tetragonal CuInCl4 [I-4] by ML-r2SCAN+rVV10 and r2SCAN => electron polaron mass 0.68 m_e
rhombohedral Sr2NCl [R-3m] by ML-r2SCAN+rVV10 and r2SCAN => electron polaron mass 0.83 m_e
tetragonal BaGa2Se4 [I422] by ML-r2SCAN+rVV10 and r2SCAN => electron polaron mass 0.42 m_e
trigonal YInAsO [P-3m1] by ML-r2SCAN => electron polaron mass 0.56 m_e
BeZnO2 [Pmn21] by ML-r2SCAN => electron polaron mass 0.47 m_e
cubic LiAlCr4S8 [F-43m] by ML-r2SCAN+rVV10 and r2SCAN => electron polaron mass 0.52 m_e
hexagonal La2Si3O9 [P63/m] by ML-r2SCAN => electron polaron mass 8.9 m_e
BiGaO3 [Pnma] by ML-r2SCAN => electron polaron mass 0.80 m_e